Estimates, from a fitted model

Table. ML-estimated temperature of fusion [K].
YTi5 1694
TaPt5 2032
CrGaPt 1487
CsPrTe2 1543
bromine(I) oxide (Br2O) 321
ZrMoS5 1225
Rb2SiI6 679
CrAs2 1324
Tc2B4O13 771
NiPPd 1266
arsenic(V) chloride (AsCl5) (P63/mmc, no. 194) 248
Zr0.99Y0.01O1.971 2800
Cd0.72Sr0.28F2 1352
Cu5Te3 1118
K2H5Cl7 334
BrCl5 189
Zr3CuPd7 1790
Zn6Ge3As2P6 1248
NaReS4 823
Ga0.958Se1.0026Sb0.0079Bi0.0315 1238
La5Pt2 1322
Ba6Mn7F26 1191
BaCo2 1094
Tl3LaH6 656